Estimated by a model fitted to DFT

ML-r2SCAN+rVV10 gives LiCl(100) [Fm-3m] on an InSe(0001) [P63/mmc] substrate a work of separation of 0.23 J/m².
ML-r2SCAN+rVV10 predicts that Cmcm HfGe2(010) on Pm-3m HoHg(111) has a work of separation of 2.56 J/m².
ML-r2SCAN+rVV10 predicts that YZn(111) [Pm-3m] on a Ca4As2O(101) [I4/mmm] substrate (remark: this method failed a lab check: work of separation) has a work of separation of 1.43 J/m².
ML-r2SCAN+rVV10 predicts that SnSe(100) [Pnma] on a CdAs2(100) [I4122] substrate has a work of separation of 0.59 J/m².
ML-r2SCAN+rVV10 gives Rh(111) [Fm-3m] on a Ca2Ga2O5(010) [Ima2] substrate (remark: this method failed a lab check: work of separation) a work of separation of 1.76 J/m².
ML-r2SCAN+rVV10 predicts that Fm-3m Au(111) on P4/nmm BiOI(001) (remark: this method failed a lab check: work of separation) has a work of separation of 0.44 J/m².
ML-r2SCAN+rVV10 gives Sr2Nb2O7(010) [Cmc21] on a LuN(100) [Fm-3m] substrate a work of separation of 0.99 J/m².
ML-r2SCAN+rVV10 gives Er(0001) [P63/mmc] on an AlN(0001)A [P63mc] substrate (remark: this method failed a lab check: work of separation) a work of separation of 3.72 J/m².
ML-r2SCAN+rVV10 predicts that K(111) [Im-3m] on a Nb3Au(111) [Pm-3n] substrate has a work of separation of 1.15 J/m².
ML-r2SCAN+rVV10 predicts that TiN(100) [Fm-3m] on a MgMoN2(10-12) [P63/mmc] substrate (remark: this method failed a lab check: work of separation) has a work of separation of 2.31 J/m².
ML-r2SCAN+rVV10 predicts that W2C(010) [Pbcn] on an OsSi(110) [P213] substrate (remark: this method failed a lab check: work of separation) has a work of separation of 4.67 J/m².
ML-r2SCAN+rVV10 predicts that Bi2Te3(0001) [R-3m] on a ZrCl2(0001) [R3m] substrate has a work of separation of 0.22 J/m².